Surrogate-model predictions

Q: What does estimated r²SCAN+rVV10 give for I4/mmm Ba2ZrS4(001) on Fm-3m LiCl(100)?
A: The work of separation is 0.36 J/m².

Task: estimate the estimated r²SCAN+rVV10 result for a cubic Li(100)/tetragonal Mo5Si3(100) stack.
Answer: work of separation 2.35 J/m²

Q: What does estimated r²SCAN+rVV10 give for P42/mnm MoO2(100) on Pmc21 ScAlN2(010) [wurtzite (10-10)] (remark: this method failed a lab check: work of separation)?
A: The work of separation is 2.51 J/m².

Task: estimate the estimated r²SCAN+rVV10 result for a hexagonal ZrB2(0001)/tetragonal CaZnF4(101) stack (remark: this method failed a lab check: work of separation).
Answer: work of separation 2.64 J/m²

Task: estimate the estimated r²SCAN+rVV10 result for I4/mcm Co2B(101) on P63mc ZnO(11-20) (remark: this method failed a lab check: work of separation).
Answer: work of separation 1.65 J/m²

Task: estimate the estimated r²SCAN+rVV10 result for a cubic BAs(111)A/rhombohedral CrGeTe3(0001) stack.
Answer: work of separation 0.45 J/m²

Task: estimate the estimated r²SCAN+rVV10 result for a hexagonal YCu5(10-10)/triclinic HfZrO4(101) [baddeleyite (-101)] stack (remark: this method failed a lab check: work of separation).
Answer: work of separation 2.02 J/m²

Q: What does estimated r²SCAN+rVV10 give for a hexagonal PtSn(10-10)/hexagonal Zr(10-11) stack?
A: The work of separation is 3.26 J/m².